{"formula": "rhombohedral La2GeI2(0001)/4H-CdBr2(0001) [4H polytype] heterojunction", "xc": "ML-r2SCAN+rVV10 with HSE06 band edges", "VBO (film − the substrate) [eV]": 2.77}
{"formula": "rhombohedral LaAlO3(01-12)/rhombohedral ZnTiO3(0001) heterojunction", "xc": "ML-r2SCAN+rVV10 with HSE06 band edges", "VBO (film − the substrate) [eV]": 1.28}
{"formula": "cubic K2O(110)/tetragonal BaSe3(100) heterojunction", "xc": "ML-r2SCAN+rVV10 with HSE06 band edges", "VBO (film − the substrate) [eV]": 0.32}
{"formula": "trigonal Ac2O3(01-11)/hexagonal SrAgP(10-14) heterojunction, lattice match 2", "xc": "ML-r2SCAN+rVV10 with HSE06 band edges", "VBO (film − the substrate) [eV]": -3.35}
{"formula": "cubic SrMnO3(100)/tetragonal Rb2HgO2(001) heterojunction", "xc": "ML-r2SCAN+rVV10 with HSE06 band edges", "VBO (film − the substrate) [eV]": 0.26}
{"formula": "Fm-3m KBr(100) on R-3 CaPtF6(01-12)", "xc": "ML-r2SCAN+rVV10 with HSE06 band edges", "VBO (film − the substrate) [eV]": 1.55}
{"formula": "orthorhombic CaTiO3(010)/cubic ZnS(110) heterojunction", "xc": "ML-r2SCAN+rVV10 with HSE06 band edges", "VBO (film − the substrate) [eV]": -1.64}
{"formula": "trigonal Si3N4(10-10)/tetragonal Ba2ZrO4(001) heterojunction", "xc": "ML-r2SCAN+rVV10 with HSE06 band edges", "VBO (film − the substrate) [eV]": 0.77}
{"formula": "I4/mmm Ba4As2O(001) on F-43m NbRuSb(110)", "xc": "ML-r2SCAN+rVV10 with HSE06 band edges", "VBO (film − the substrate) [eV]": -0.54}
{"formula": "β-Zr2N2S(0001)/rhombohedral KYS2(0001) heterojunction", "xc": "ML-r2SCAN+rVV10 with HSE06 band edges", "VBO (film − the substrate) [eV]": -1.23}
{"formula": "orthorhombic Bi2TeO6(010)/CaFe2O4-type SrY2O4(100) heterojunction, lattice match 2", "xc": "ML-r2SCAN+rVV10 with HSE06 band edges", "VBO (film − the substrate) [eV]": -0.42}
{"formula": "cubic InP(100)/trigonal Pr2O2S(0001) heterojunction", "xc": "ML-r2SCAN+rVV10 with HSE06 band edges", "remark": "4f levels left out", "VBO (film − the substrate) [eV]": 1.36}
{"formula": "I41/amd ZrSiO4(100) on R-3m NaInS2(10-14), fit 2", "xc": "ML-r2SCAN+rVV10 with HSE06 band edges", "VBO (film − the substrate) [eV]": -2.45}
{"formula": "perovskite YScO3(001)/rhombohedral LaCuO2(01-12) heterojunction", "xc": "ML-r2SCAN+rVV10 with HSE06 band edges", "VBO (film − the substrate) [eV]": -0.94}
{"formula": "I-42d CdSiAs2(101) on Fd-3m Co3O4(100)", "xc": "ML-r2SCAN+rVV10 with HSE06 band edges", "VBO (film − the substrate) [eV]": 1.42}
{"formula": "γ-Sr2GeSe4(100)/SrSnS3(110) [Pm-3m] heterojunction", "xc": "ML-r2SCAN+rVV10 with HSE06 band edges", "VBO (film − the substrate) [eV]": 0.15}